Output of a DFT surrogate for real and hypothetical materials.

Q: What does ML-r2SCAN+rVV10 give for Ba3GaS4Cl (Pnma)?
A: The estimated VBM–CBM gap is 3.50 eV.

Q: What does ML-HSE06 with spin–orbit coupling give for the junction between Zn₀.₇₅Mg₀.₂₅S₀.₁₂₅Se₀.₈₇₅ and HgₓMg₁₋ₓS (x = 0.5625) grown on Sn(001) (remark: this method failed a lab check)?
A: The CBO (Hg₀.₅₆₂₅Mg₀.₄₃₇₅S relative to Zn₀.₇₅Mg₀.₂₅S₀.₁₂₅Se₀.₈₇₅) is -0.90 eV.

Task: estimate the ML-r2SCAN+rVV10 result for P-3m1 BaMg₂P₂(0001) on an Im-3m V(110) substrate (remark: this method failed a lab check).
Answer: work of separation 2.25 J m⁻²

Q: What does ML-DFT-r2SCAN give for monoclinic Ho3 Nb1 O7 (P2₁/c)?
A: The electronic dielectric constant is 4.51.